crystal & symmetry & method & intraband plasma frequency [eV] \\
\hline
Al2 Ga5 Sc1 & C2/m, #12 & ML-DFT (r2SCAN) & 6.2 \\